Estimates from a network trained on simulations.

B4 Cu1 N8 Sn8 Ta16 [P6$_3$/mmc] by ML-DFT (r2SCAN) => predicted bandgap 0.0 eV